Estimated by a model fitted to DFT

formula; functional; remark; result
I41/amd Mg2NF(001) on Immm Na2PtO2(010); ML-r²SCAN+rVV10; -; work of separation (WoS) 0.8 J m-2
R-3m RbLaS2(10-14) on Fddd BaAu2P4(001); ML-r²SCAN+rVV10; -; work of separation (WoS) 0.6 J m-2
YbPd(110) on top of Ti6O(10-10); ML-r²SCAN+rVV10; -; work of separation (WoS) 2.8 J m-2
Cu3Au(111) in contact with NbN(110); ML-r²SCAN+rVV10; this method has passed no lab check, and failed one on pairs that react; interfacial cleavage energy 2.8 J m-2